barium ruthenium oxide Ba₂RuO₆ (P1̄, triclinic) by ML-DFT (r2SCAN) → maximum local magnetic moment 0.73 μB
chromium titanium niobium telluride CrTiNb₁₀Te₁₆ (Pm, monoclinic) by ML-DFT (r2SCAN) → maximum local magnetic moment 3.46 μB
Co2Ni3Ge2 (P-1) by ML-DFT (r2SCAN) → maximum local magnetic moment 1.69 μB
Ra₄Ga₈Ge₃IrO₂₄ (Pba2, orthorhombic) by ML-DFT (r2SCAN) → maximum local magnetic moment 0.49 μB